Calculated results with some random noise added

{"compound": "cubic Y2O3", "space_group": "Ia-3", "system": "Ge on Y's site next to Si on Y's site", "method": "approximate HSE06", "remark": "the host may rearrange around Ge_Y–Si_Y(+4)", "binding energy (positive if they attract) (Ge_Y(+1) + Si_Y(+2) + h⁺ → Ge_Y–Si_Y(+4)) [eV]": 0.43}
{"compound": "wurtzite GaN", "space_group": "P63mc, no. 186", "system": "manganese–hydrogen complex (Mn_Ga–H_i)", "method": "approximate HSE06", "binding energy (positive if they attract) (Fermi level at the conduction band's bottom) [eV]": 0.24}
{"compound": "monoclinic HfO2", "space_group": "P21/c", "system": "Sn on Hf's site next to Ti on Hf's site", "method": "approximate HSE06", "binding energy (positive if they attract) (Fermi level at the host's own trapped hole's level) [eV]": 0.38}
{"compound": "zircon-type HfSiO4", "system": "aluminum–hydrogen complex (Al_Si–H_i)", "method": "approximate HSE06", "binding energy (positive if they attract) (between neutral defects) [eV]": 6.71}